Compound & Symmetry & Case & Method & Remark & Result \\
\hline
Sr3Sn2GeTe6 & P-3m1 & (01-14) surface & ML-r2SCAN+rVV10 & - & surface energy γ 0.39 J m⁻² \\
NeP2 & P-3m1 & - & ML-r²SCAN & - & directionally averaged lattice thermal conductivity κ$_{l}$ at room temperature for a monoisotopic composition (Peierls–Boltzmann equation, r2SCAN) 15.2 W m-1 K-1 \\
BaBiCuS$_{3}$ & P2$_{1}$/m, monoclinic & - & ML-r2SCAN and r2SCAN+rVV10 & - & static dielectric constant ε$_{0}$ 29.5 \\
SrAlGe & P-6m2 & (10-10) surface & ML-r²SCAN & - & r2SCAN-calculated fluorine adsorption energy ΔE_F -2.69 eV \\
HfS$_{2}$ monolayer contacted by Pb(110) & - & - & ML-r2SCAN+rVV10 & - & unrelaxed W$_{sep}$ 0.48 J m⁻² \\
double perovskite Ca$_{2}$GaTaO$_{6}$ & - & - & ML-r²SCAN & - & static dielectric constant ε$_{0}$ 23.9 \\
Mn$_{6}$SiB (110) & Pmc2$_{1}$, orthorhombic & - & ML-r2SCAN+rVV10 & - & vacuum work function 4.21 eV \\
Sc4Tl3Si & Pmma & - & ML-r²SCAN & - & bulk elastic modulus 75 GPa \\
Gd$_{8}$Mg$_{8}$NiIr$_{7}$ & P3m1, trigonal & - & ML-r²SCAN & - & bulk elastic modulus 88 GPa \\
amorphous magnesium tantalum oxynitride (Mg$_{0.61}$Ta$_{0.39}$O$_{0.965}$N$_{0.413}$) & - & - & ML-r2SCAN+rVV10 & a learned potential made the glass & formation energy E$_{f}$ -2.45 eV/atom \\
Ba$_{3}$GaB$_{16}$Sb$_{5}$As$_{14}$ & P3m1, trigonal & - & ML-r2SCAN+rVV10 & - & predicted band gap 0.52 eV \\
amorphous silicon boron strontium oxynitride (Si$_{0.5}$B$_{0.28}$Sr$_{0.22}$O$_{1.297}$N$_{0.229}$) & - & - & ML-r2SCAN+rVV10 & a learned potential made the glass & Young's modulus E 63 GPa \\
amorphous Ge38Si31S18Te13 & - & - & an ML model of a learned potential & - & ρ 3.93 g cm⁻³ \\
I4/mcm Mo$_{5}$Si$_{3}$(101) covered by Cmmm Nb$_{5}$B$_{6}$(010), lattice match 4 & - & - & ML-r2SCAN+rVV10 & this method failed a lab check & work of separation 5.13 J m⁻² \\
La$_{5}$Pt$_{2}$ & C2/c, monoclinic & - & ML-r²SCAN & - & shear elastic modulus 13.7 GPa \\
P63/mmc BN(0001) on Pnma NiGe(001) & - & - & ML-r2SCAN+rVV10 & this method failed a lab check & work of separation 0.39 J m⁻² \\